Cu2PdAg (P21/m); ML-r2SCAN meta-GGA; cohesive energy (E_coh) 3.7 eV per atom
MgCo3(P2O7)2 (P21/c); ML-r2SCAN+U shifted to the HSE06 gap; real part of the complex refractive index at 589 nm 1.7